{"compound": "NbN(100)/ML GaS", "method": "ML-r²SCAN+rVV10 with HSE06 band edges", "remark": "this method failed a lab check", "n-SBH [eV]": 0.3}